Estimated by a model fitted to DFT

When Sr(W)–Coᵢ in 2H-WSe₂ (P6₃/mmc, hexagonal) is calculated with surrogate DFT-HSE06 (remark: shallow levels aren't counted), the (−/2−) thermodynamic transition level above the valence band edge is 0.85 eV.